Estimated by a model fitted to DFT

monoclinic hafnium dioxide [P2₁/c], vacancy on the hafnium sublattice neighboring a lanthanum dopant on a hafnium site | ML-predicted HSE06 (remark: shallow levels aren't counted) | transition level above valence band (0/-1) 1.12 eV